Rough figures, taken from calculations and perturbed at random.

The table lists the approximate r2SCAN site energy when replacing gallium in the interior of Al0.25Ga0.75N, with the main interface site taken as zero for In substituting for Al or Ga at the Al0.25Ga0.75N/GaN(0001) interface (impurity sheet density 2.85×10¹⁴ cm⁻²) as -0.1 eV.
For Te_Ge or Te_Si at the interface between Si and the Si0.75Ge0.25(001) substrate (impurity sheet density 1.66×10¹⁴ cm⁻²) (remark: the alloy is an ordered stand-in), the approximate r2SCAN energy at the Si site in the sixth atomic layer of Si0.75Ge0.25 relative to the main interface site is -0.01 eV.
Estimated metastable charge-state transition level (-/2-) referenced to the VBM for B_Be in bromellite (beryllium monoxide) (approximate r2SCAN): 8.2 eV.
The approximate HSE06 + SOC functional places the barrier height for electrons going from Zn0.375Mg0.625S0.8125Te0.1875 to ZnSe0.9375Te0.0625 for Zn0.375Mg0.625S0.8125Te0.1875/ZnSe0.9375Te0.0625 on GaAs(001) at about -0.27 eV.
Approximate r2SCAN+rVV10 predicts the interfacial work of separation for a film of TaRu (101) [P4/mmm] on Pd (110) [Fm-3m] to be about 5.0 J/m2.
As for MgPSe3 on BiOBr (remark: this method failed a lab check: barrier for holes), the barrier height for holes going from BiOBr to MgPSe3 with approximate r2SCAN+rVV10 with HSE06 band edges comes out at -1.9 eV.
Our approximate HSE06 estimate of the pair binding energy (neutral defects, positive if bound) for Ge on Si's site next to Mg on Si's site in alpha-quartz SiO2 (P3221) (remark: the host may rearrange around Mg_Si(0)) is about 0.50 eV.
For C on O's site next to Y on Hf's site in HfZrO4 (Pc, an ordered alloy), the approximate r2SCAN metastable acceptor ionization energy (0/-) is 2.41 eV.
The approximate r2SCAN (Ansatz, unrelaxed) number for the impurity segregation energy from the bulk of the S_Si defect coordinated to 2 Ge and 2 Si at site 1 in plane 1 of Si0.5Ge0.5/a-Ti0.50(Si,Ge)0.50 junction sample 12 is -1.1 eV.
Density functional theory with approximate HSE06 puts the E(impurity at interface) − E(impurity in bulk Si) for Bi_Ge or Bi_Si at the interface between Si and the Si0.75Ge0.25(001) substrate (impurity sheet density 1.66×10¹⁴ cm⁻²) (remark: the alloy is an ordered stand-in) at about -0.01 eV.
Using approximate r2SCAN+rVV10, we find that the interfacial work of separation for a film of SiTe2 (0001) [P-3m1] on CaZrO3 (001) [Pnma] (remark: this method failed a lab check: work of separation) is about 0.9 J/m2.
